compound  symmetry  method  remark  highest optical phonon frequency at Γ [cm-1]
manganese(II) orthosilicate (Mn2SiO4)  Cmc21, no. 36  ML-r2SCAN0  without LO-TO splitting  953